Surrogate-model predictions

Q: What does estimated HSE06 give for Wᵢ diffusion in ZrO₂ [P4₂/nmc, tetragonal] (tetragonal, triply positive)?
A: The migration barrier is 2.37 eV.

Task: estimate the ML-predicted r²SCAN result for diffusion of silicon-site cobalt via silicon vacancies in SiC [F-43m, cubic] (3C, singly positive).
Answer: migration barrier 5.53 eV